Neural-network predictions for known or invented materials

We ran ML-r2SCAN on a neutral V_Cu center in AgCuCdGeO4 (I-4, #82) and found that its change in total supercell magnetisation on introducing a vacancy is 0.203 μB.
When Sb on Ge's site in Zn2Ge2As3P (C2) is calculated with ML-r2SCAN+rVV10 with HSE06 band edges (remark: further charges may be stable), the (+1/0) level's depth below the conduction band minimum is 0.13 eV.
When SrZnGe2 (P21/m) is calculated with ML-r2SCAN, the lowest plasmon excitation energy is 13.2 eV.
When Sr3IrO6 (P21/c) is calculated with ML-r2SCAN, the pressure derivative of the band gap is -5 meV/GPa.
When Ba2RhN3 (R-3m, #166) is calculated with ML-r2SCAN, the density of states at the Fermi level is 0.477 per eV per atom.
When BaGd3Tl3Ag2Te8 (R-3, #148) is calculated with ML-r2SCAN+rVV10 and r2SCAN, the I_IR of the strongest band is 824 km/mol.
We ran ML-r2SCAN with HSE06's shift on a-SiO2–BaO (87 mol% SiO2, 13 mol% BaO) (remark: a learned potential made the glass; this method failed a lab check) and found that its n (λ = 633 nm) is 1.520.
We ran ML-r2SCAN on Ti3CrAl2N2 (P3m1, #156) and found that its minimum unscreened plasma frequency is 1.21 eV.